Estimated by a model fitted to DFT

cubic CsPbBr3 (110)/cubic BaO (100) interface; ML-estimated r²SCAN+rVV10; work of separation W_sep 0.29 J/m²
cubic HfMo2 (111)/cubic Ir (110) interface; ML-estimated r²SCAN+rVV10; work of separation W_sep 5.97 J/m²
Fm-3m Pd(111) on Pm-3n W(100); ML-estimated r²SCAN+rVV10; work of separation W_sep 5.42 J/m²
cubic HfW2 (111)/hexagonal TaSi2 (0001) interface; ML-estimated r²SCAN+rVV10; work of separation W_sep 5.41 J/m²
Al(001) on Mo2N(101) (anti-anatase structure); ML-estimated r²SCAN+rVV10 (remark: this method has passed no lab check, and failed one on pairs that react); work of separation W_sep 3.18 J/m²
hexagonal Ti5Si3 (10-10)/SiO2 (110) (I-42d) interface; ML-estimated r²SCAN+rVV10 (remark: this method failed a lab check: work of separation); work of separation W_sep 2.73 J/m²
cubic TbHg (110)/tetragonal CoSn2 (100) interface; ML-estimated r²SCAN+rVV10; work of separation W_sep 1.92 J/m²
I4/mcm CuAl2(110) on Fm-3m Rb2O(111); ML-estimated r²SCAN+rVV10 (remark: this method failed a lab check: work of separation); work of separation W_sep 1.41 J/m²
orthorhombic Ni2Si (001)/cubic Pd (100) interface; ML-estimated r²SCAN+rVV10; work of separation W_sep 4.3 J/m²
orthorhombic V2C (111)/monoclinic HfO2 (11-1) interface; ML-estimated r²SCAN+rVV10 (remark: this method failed a lab check: work of separation); work of separation W_sep 2.77 J/m²
tetragonal TaNi2 (110)/cubic Pt (110) interface; ML-estimated r²SCAN+rVV10; work of separation W_sep 5.3 J/m²
cubic Co2MnSn (111)/hexagonal CuS (0001) interface; ML-estimated r²SCAN+rVV10; work of separation W_sep 2.81 J/m²